# Learned estimates of DFT results for known or invented materials (not first-principles results)

[ML-HSE] lutetium orthoniobate in I4₁md, tetragonal: static dielectric constant = 66
[ML-r2SCANh] magnesium beryllium silver nitride Mg₂BeAg₃N₃ in P6₃cm, hexagonal: static dielectric constant = 14.8
[ML-r2SCAN and r2SCAN+rVV10] cesium tin bismuth phosphide Cs₅SnBi₂P in Pnma, orthorhombic: static dielectric constant = 12.3
[ML-r2SCAN+U and HSE06] sodium plutonium oxide Na₅PuO₅ in C2/m, monoclinic: static dielectric constant = 9.1
[ML-r2SCAN and HSE06] Eu₄Mo₃H₄WO₂₀ in P2/c, monoclinic: static dielectric constant = 11.7
[ML-r2SCAN+rVV10 and HSE06] rubidium iron telluride Rb₃FeTe₃ in P2₁/c, monoclinic: static dielectric constant = 7.9
[ML-r²SCAN] Ag₂B₂Se₃O in C2, monoclinic: static dielectric constant = 11.0
[ML-GGA-PBEsol] LaYAl₂As₂O₉ in P1, triclinic: static dielectric constant = 17.8
[ML-HSEsol] magnesium zinc telluride Mg₃ZnTe₄ in P4̄3m, cubic: static dielectric constant = 7.8
[ML-r²SCAN] Rb₁₀O₃Br₄ in Imm2, orthorhombic: static dielectric constant = 8.9
[ML-r²SCAN] barium erbium indium oxide Ba₃ErInO₆ in I4̄2m, tetragonal: static dielectric constant = 19.4
[ML-r²SCAN] RbLaO2 in R-3m: static dielectric constant = 19.5
[ML-r²SCAN] NaLa3CO6 in P1: static dielectric constant = 18.5
[ML-r2SCAN and r2SCAN+rVV10] silver magnesium aluminum telluride AgMg₂AlTe₄ in I4̄2m, tetragonal: static dielectric constant = 8.2
[ML-r²SCAN] Ba₂Sc₂TiAl₂Sb₂O₇ in P1̄, triclinic: static dielectric constant = 18.5
[ML-r2SCAN and PBEsol+U] sodium phosphorodithioate in Pbca, orthorhombic: static dielectric constant = 6.6